Machine-learning estimates, not calculations

compound; functional; remark; work of separation [J/m²]
I4/mmm TiAl3(112) on Pm-3m TiRe(100); ML-estimated r2SCAN+rVV10; -; 4.56
CuAl2(110)/In2Si2O7(110) interface; ML-estimated r2SCAN+rVV10; this method failed a lab check: work of separation; 1.92
AgBr(100)/BaCu2O2(001) interface; ML-estimated r2SCAN+rVV10; -; 0.94
CoPt(101)/LaNbO4(22-1) interface; ML-estimated r2SCAN+rVV10; this method failed a lab check: work of separation; 1.11
fluorite-structured CeO2(111)–Au(111) interface; ML-estimated r2SCAN+rVV10; this method failed a lab check: a work of adhesion's change between two substrates; 0.67
scheelite-structured BaWO4(001)–Ti(0001) interface; ML-estimated r2SCAN+rVV10; this method failed a lab check: a work of adhesion's change between two substrates; 2.08
SrSn(001)/Zr3AlN(001) interface; ML-estimated r2SCAN+rVV10; -; 1.95
Hf(10-11)/Ta5B6(010) interface; ML-estimated r2SCAN+rVV10; -; 5.37
TaB(010)/LaSe(100) interface; ML-estimated r2SCAN+rVV10; -; 2.12
TaO2(100)/NdBO3(101) interface; ML-estimated r2SCAN+rVV10; this method failed a lab check: work of separation; 1.13
TaSb2(10-1)/Ta5Si3(110) interface; ML-estimated r2SCAN+rVV10; -; 2.67
Cmcm YGe3(010) on Pm-3m YbHg(100); ML-estimated r2SCAN+rVV10; -; 2.47
P63/mmc Pt2B(0001) on Pm-3m FeCo(110); ML-estimated r2SCAN+rVV10; -; 3.72
Im-3m Cs(110) on Fm-3m ThN(100); ML-estimated r2SCAN+rVV10; -; 0.33
VTc(111)/Nb3Au(100) interface; ML-estimated r2SCAN+rVV10; -; 5.05
NdPt2(110)/Ta3B2(110) interface; ML-estimated r2SCAN+rVV10; -; 4.2